# Estimates from a network trained on simulations (not calculations)

Task: estimate the ML-r²SCAN with HSE06 band edges result for ZrVSi on ZnO(000-1) (remark: this method failed a lab check).
Answer: Schottky barrier to the conduction band 0.18 eV

Q: What does ML-r²SCAN+rVV10 with HSE06 band edges give for lead(111)/Sr-terminated strontium hafnate (010) (orthorhombic perovskite structure)?
A: The Schottky barrier to the conduction band is 2.75 eV.